ML estimates for materials that may not exist (not first-principles results).

| Compound | Symmetry | Method | Result |
|---|---|---|---|
| Mg2GeBr6 | P-31m, trigonal | ML-r²SCAN+rVV10 | hole mass (along c) 1.20 m_e |
| La2Ce9Pt24Rh3Au7 | Cm | ML-r²SCAN | cohesive energy 5.83 eV/atom |